Estimated by a model fitted to DFT

Compound & Space group & System & Method & Remark & Result \\
\hline
silicon & - & Ru atom at an interstitial site with charge +2 & ML-r2SCAN & - & migration barrier 1.24 eV \\
zinc-blende ZnSe & - & Zn monovacancy in the first coordination shell of In at a site normally held by Zn & surrogate HSE06 & shallow levels aren't counted & energy of the 0/-1 transition above the valence band top 0.39 eV \\
zircon, ZrSiO4 & - & Hf on Si's site next to N on O's site & ML-HSE06 & - & binding energy for Hf_Si(0) + N_O(+1) → Hf_Si–N_O(+1) 0.37 eV \\
wurtzite BeO & - & copper in place of one beryllium atom paired with an extra, interstitial hydrogen atom & ML-HSE06 & shallow levels aren't counted & location of ε(0/-2) above the valence band edge 6.37 eV \\
4H-SiC & - & vacancy-assisted Re on C sites (with V_C), q = -1 & ML-estimated HSE06 & - & migration barrier 4.36 eV \\
Cu2O & Pn-3m & interstitially diffusing Co in charge state +2, cuprite & surrogate r2SCAN & - & diffusion barrier 0.57 eV \\
diamond (C) & - & defect pair of As on a lattice site and a vanadium interstitial defect & estimated HSE06 hybrid DFT & - & binding energy (positive = bound) for ($\mathrm{As_{C}}$–$\mathrm{vanadium_{i}}$)[2+] formed from $\mathrm{As_{C}}$[+] + $\mathrm{vanadium_{i}}$[+] -0.44 eV \\
zinc-blende InP & - & complex of substitutional Se on the P sublattice and a Ni_i interstitial & surrogate HSE06 & - & binding energy for E_F pinned at the valence band's top -0.7 eV \\